Machine-learning estimates, not calculations

ZrPtGe (001) (Pnma)/Mo$_2$GaC (10-10) (P6$_3$/mmc) stack
functional: ML-predicted r2SCAN+rVV10
work of separation: 2.22 J/m²

Rh (111) on top of NiGe (011)
functional: ML-predicted r2SCAN+rVV10
remark: this method has passed no lab check, and failed one on pairs that react
work of separation: 3.35 J/m²

Zr$_3$Te (110) (I-4)/TmAu (110) (Pm-3m) stack
functional: ML-predicted r2SCAN+rVV10
work of separation: 2.78 J/m²

MoSi$_2$ (110) (I4/mmm)/Ru$_7$B$_3$ (10-10) (P6$_3$mc) stack
functional: ML-predicted r2SCAN+rVV10
work of separation: 4.89 J/m²

TiN (100) (Fm-3m)/Sc$_2$O$_2$S (0001) (P6$_3$/mmc) stack
functional: ML-predicted r2SCAN+rVV10
remark: this method failed a lab check: work of separation
work of separation: 1.4 J/m²

Tm (0001) (P6$_3$/mmc)/La$_2$BiO$_2$ (101) (I4/mmm) stack
functional: ML-predicted r2SCAN+rVV10
work of separation: 2.33 J/m²

Ru$_2$Si (001) (Pnma)/CaCN$_2$ (11-20) (R-3m) stack
functional: ML-predicted r2SCAN+rVV10
remark: this method failed a lab check: work of separation
work of separation: 1.06 J/m²

Pm-3m ThRh3(110) on R-3m SrZrN2(10-14)
functional: ML-predicted r2SCAN+rVV10
remark: this method failed a lab check: work of separation
work of separation: 2.24 J/m²

BaAg$_2$ (011) (Imma)/SnS (100) (Pnma) stack
functional: ML-predicted r2SCAN+rVV10
remark: this method failed a lab check: work of separation
work of separation: 0.75 J/m²

P6/mmm VB2(10-11) on P63/mmc PtSb(10-10)
functional: ML-predicted r2SCAN+rVV10
work of separation: 1.37 J/m²

Tl (0001) (P6$_3$/mmc)/Ni$_3$Sn$_4$ (100) (C2/m) stack
functional: ML-predicted r2SCAN+rVV10
work of separation: 1.82 J/m²

Cs (110) (Im-3m)/ZnTe (100) (F-43m) stack
functional: ML-predicted r2SCAN+rVV10
remark: this method failed a lab check: work of separation
work of separation: 0.73 J/m²

Hf (0001) on top of MgTiO$_3$ (0001)
functional: ML-predicted r2SCAN+rVV10
remark: this method failed a lab check: a work of adhesion's change between two substrates
work of separation: 2.24 J/m²

MoTe$_2$ (001) (P2$_1$/m)/CaAgP (10-10) (P-62m) stack
functional: ML-predicted r2SCAN+rVV10
remark: this method failed a lab check: work of separation
work of separation: 0.75 J/m²

P4/mmm FePt(001) on Fd-3m LaMg2(100)
functional: ML-predicted r2SCAN+rVV10
work of separation: 3.5 J/m²

LaMg$_3$ (110) (Fm-3m)/InP (110) (F-43m) stack
functional: ML-predicted r2SCAN+rVV10
remark: this method failed a lab check: work of separation
work of separation: 1.67 J/m²